These calculated values have been blurred a little, so none is exact

- polar orthorhombic HfO2, N on O's site next to Ta on Hf's site: approximate HSE06 (remark: the host may rearrange around N_O–Ta_Hf(+6); N_O–Ta_Hf(+6) may not be converged; the host may rearrange around N_O(+5); N_O(+5) may not be converged) binding energy (positive if they attract) (N_O(+5) + Ta_Hf(+1) → N_O–Ta_Hf(+6)) -0.5 eV
- bixbyite In2O3, F on O's site next to N on O's site: approximate HSE06 (remark: F_O–N_O(+5) may not be converged) energy gain upon F_O(+1) + N_O(+4) → F_O–N_O(+5) -1.41 eV
- Si-I, first-neighbour pair formed by C occupying one Si site and a single Cu interstitial: approximate HSE06 fixed-charge binding energy (q = +1) 0.28 eV
- wurtzite GaN, substitutional In on the Ga site paired with one Li atom in place of a host Ga atom at nearest-neighbour distance: approximate HSE06 binding energy (positive if they attract) (In_Ga(0) + Li_Ga(-2) → In_Ga–Li_Ga(-2)) 0.27 eV
- Hf0.5Zr0.5O2 in hafnia's polar orthorhombic form, with Hf and Zr in alternate (001) planes, Al_Hf-Al_Hf pair: approximate HSE06 (remark: the host may rearrange around Al_Hf–Al_Hf(0)) charge-conserving binding energy for Al_Hf(0) + Al_Hf(0) → Al_Hf–Al_Hf(0) 1.29 eV
- alpha-Al2O3 (R-3c), carbon in place of one aluminum atom next to carbon on the oxygen site: approximate HSE06 (remark: a level of C_Al–C_O may be missing) defect-pair binding energy for C_Al(-1) + C_O(-2) → C_Al–C_O(-3) 4.32 eV
- 4H-SiC, 1NN complex of the Sc-on-Si substitution with C substituting for Si: approximate HSE06 binding energy with pair and constituents neutral 0.75 eV
- wurtzite AlN (P63mc), H_i defect with a vacancy left by a missing Al atom as its nearest neighbour: approximate HSE06 (remark: v_Al can rearrange into a lower defect) binding energy of the complex formed via v_Al(-3) + H_i(+1) → v_Al–H_i(-2) 4.47 eV
- β-Si3N4 (P63/m), 1NN complex of the V_Si defect with C on the Si sublattice: approximate HSE06 (remark: C_Si–v_Si can rearrange into a lower defect; v_Si can rearrange into a lower defect) binding energy (positive if they attract) (between neutral defects) 2.56 eV
- β-Ga2O3 (C2/m), nearest-neighbour pair of the Fe_Ga substitutional defect and Zr at a site normally held by Ga: approximate HSE06 pair binding energy (Fe_Ga(-1) + Zr_Ga(+1) → Fe_Ga–Zr_Ga(0)) 1.16 eV
- wurtzite ZnO (P63mc), O vacancy and interstitial H side by side: approximate HSE06 (remark: the atom fills the vacancy) reaction energy gain for v_O(0) + H_i(+1) → v_O–H_i(+1) 0.3 eV
- zinc-blende GaAs (F-43m), Te substituting for As next to a vacancy on the Ga site: approximate HSE06 (remark: v_Ga can rearrange into a lower defect) binding energy (positive if they attract) (between neutral defects) 1.63 eV
- cubic InP (F-43m), nearest-neighbor pair of an O atom occupying a P site and N substituting for P: approximate HSE06 stabilization energy of the pair in N_P(0) + O_P(0) → N_P–O_P(0) 0.34 eV
- rhombohedral LaAlO3, Mg on Al's site next to interstitial H: approximate HSE06 energy gain upon Mg_Al(0) + H_i(+1) → Mg_Al–H_i(+1) -0.23 eV
- α-quartz SiO2, nearest-neighbour pair of the Ga_Si substitutional defect and Sn substituting for Si: approximate HSE06 energy gain upon Ga_Si(-1) + Sn_Si(0) → Ga_Si–Sn_Si(-1) 0.07 eV